Surrogate-model predictions

crystal & symmetry & case & theory & E_b for neutral pair from neutral constituents (positive if bound) [eV] \\
\hline
wurtzite AlN & P63mc & Hf on Al's site next to Sn on Al's site & ML-predicted hybrid DFT (HSE06) & 1.74 \\